Note: every value here is a machine-learned estimate of the named method's result; none was calculated or measured. Some random noise has been added.

For Se substituting for Si at the interface between RhSb and silicon (001) (remark: an idealized interface), the ML-estimated DFT-r2SCAN interface segregation energy (referenced to the dopant inside the semiconductor, negative if the best interface site attracts it) is -2.07 eV.
If ML-estimated DFT-r2SCAN is used for the gallium (010)/rock salt-type vanadium nitride (110) interface after the addition of 1/2 ML of S (remark: not checked against measurements), the resulting interfacial work of separation is 1.1 J m⁻².
Within the ML-estimated DFT-HSE06 approximation, the binding energy (positive means attraction) for neutral defects for a defect pair of gallium on the cadmium site and oxygen on the tellurium site in zinc-blende CdTe (F-43m, cubic) takes the value 0.25 eV.
Applied to an added O atom on top of the layer with La substituting for W as its nearest neighbour in single-layer tungsten disulfide, ML-estimated DFT-HSE06 gives the pair dissociation energy (energy needed to split the neutral pair into isolated neutral defects) as about 1.0 eV.
